PtIr2B (Pnma), (110) surface by ML-RPBE => adsorption energy of H by RPBE -0.52 eV
PbSe (Fm-3m), Pb vacancy, in the growth that favours it most by ML-r2SCAN+rVV10 with HSE06 band edges (remark: further charges may be stable) => formation energy with Fermi level in mid gap -0.07 eV
InGaAs$_2$(110)/ZrSi$_2$ interface by ML-r²SCAN => interface energy 0.43 J/m²
AlMo$_3$N$_5$ (C2/m), (20-1) face by ML-r²SCAN => work function 4.46 eV
Na$_2$Ni$_2$Mo$_3$O$_{12}$ (C2/c) by ML-r2SCAN+U => estimated band gap 3.55 eV
K2SeO3 (P-3m1) by ML-r²SCAN (remark: without LO-TO splitting) => highest zone-center phonon frequency 806 cm⁻¹
Cs$_2$AlHF$_4$ (Pnma), (011) face, from the bulk band edges by ML-HSE06 => ionization potential 6.04 eV
PuNiGe$_2$ (P4/mmm), (110) face by ML-r²SCAN => work function 3.78 eV
AlGaN$_2$(0001)/Na interface by ML-r2SCAN with HSE06 band edges (remark: this method failed a lab check) => electron barrier 0.84 eV
BaAl$_2$Ge (Pmc2$_1$) by ML-r²SCAN => formation energy -0.38 eV per atom
Al$_2$V$_4$O$_{13}$ (C2/m) by ML-r²SCAN => electronic permittivity by r2SCAN 5.50
Ta$_3$Sn (P4/mmm), (110) face by ML-r²SCAN => surface energy 1.95 J/m²